Predictions of a model fitted to DFT for possibly hypothetical materials (not calculations):

ML-r2SCAN shifted to the HSE06 gap run on MgO8Si3Sr (P-1) finished: double refraction for 589 nm light = 0.0143
ML-r2SCAN+U shifted to the HSE06 gap run on Co2FeGaO6 (Cm) finished: double refraction for 589 nm light = 0.148
ML-r2SCAN shifted to the HSE06 gap run on CaMgO4Zn2 (I-42m) finished: double refraction for 589 nm light = 0.0175
ML-r2SCAN+rVV10 shifted to the HSE06 gap run on C24H28Cl4O14 (I-4c2) finished: double refraction for 589 nm light = 0.113
ML-r2SCAN shifted to the HSE06 gap + spin-orbit coupling run on Br6InNaSn2 (I41cd) finished: double refraction for 589 nm light = 0.166
ML-r2SCAN+U shifted to the HSE06 gap run on F6InMoV (P312) finished: double refraction for 589 nm light = 0.034
ML-r2SCAN+rVV10 shifted to the HSE06 gap run on GaO4V (I-4) finished: double refraction for 589 nm light = 0.0079
ML-r2SCAN shifted to the HSE06 gap run on AgKN2O6 (P21/c) finished: double refraction for 589 nm light = 0.182
ML-r2SCAN shifted to the HSE06 gap run on BaCs2F4 (Pna21) finished: double refraction for 589 nm light = 0.0037
ML-r2SCAN+rVV10 shifted to the HSE06 gap run on Cd2SSe2Zn (Cmc21) finished: double refraction for 589 nm light = 0.031
ML-r2SCAN shifted to the HSE06 gap run on BiScS3 (P21/c) finished: double refraction for 589 nm light = 0.221
ML-r2SCAN shifted to the HSE06 gap run on Ca4Ga3Lu4O16Sc (P1) finished: double refraction for 589 nm light = 0.0198
ML-r2SCAN+U shifted to the HSE06 gap run on AgSrFe2Si4O12 (P1) finished: double refraction for 589 nm light = 0.107
ML-r2SCAN+rVV10 shifted to the HSE06 gap run on K2SbP2 (Fmmm) finished: double refraction for 589 nm light = 1.18
ML-r2SCAN shifted to the HSE06 gap run on AsCrNa2S4 (P2/m) finished: double refraction for 589 nm light = 0.83
ML-r2SCAN shifted to the HSE06 gap run on Cu2Lu4S5Se5 (Cc) finished: double refraction for 589 nm light = 0.60